compound & symmetry & case & method & remark & result \\
\hline
Cu2GaAlBe2Se6 & #148 & - & ML-r2SCAN+rVV10 & - & hole effective mass 1.0 m0 \\
Al4SbAs3 & #215 & Hg substitutional on Al (Hg_Al), in the growth that favours it most & ML-r2SCAN+rVV10 with HSE06 band edges & further charges may be stable & formation energy with the Fermi level at midgap 1.2 eV \\
Al2SmAcO6 (11-20) & #155 & - & ML-DFT-r2SCAN & - & surface energy σ 1.6 J m-2 \\
amorphous Ti0.6Al0.4O1.8 on GaN & - & - & ML-r2SCAN with hybrid band edges & a learned potential made the glass; this method failed a lab check & conduction-edge offset (Ti0.6Al0.4O1.8 relative to GaN) 1.1 eV \\